Machine-learning estimates, not calculations

When Zr on Hf's site next to interstitial Co in HfO2 (Pca21) is calculated with ML-predicted HSE06 hybrid DFT, the association energy (Zr(Hf)^× + Co(i)^× -> (Zr(Hf)–Co(i))^×, isolated defects minus complex) is 0.1 eV.